# Neural-network predictions for real and hypothetical materials (not first-principles results)

[ML-HSE06 with spin–orbit coupling] Ge0.9375Sn0.0625/InP0.3125Sb0.6875 on GaSb(001) (remark: this method failed a lab check): valence band offset E_v(Ge0.9375Sn0.0625) − E_v(InP0.3125Sb0.6875) = 0.19 eV
[ML-hybrid DFT (HSE06)] La2NiGa4O10 [P21/c]: predicted band gap E_g = 4.09 eV
[ML-r2SCAN+rVV10 with HSE06 band edges] monolayer PbI2 on W(111) (remark: this method failed a lab check): barrier height Φ_Bn = -0.32 eV
[ML-DFT (r2SCAN)] CuLa5S8(001) slab [I-4, No. 82], from the bulk band edges: ionization potential = 5.16 eV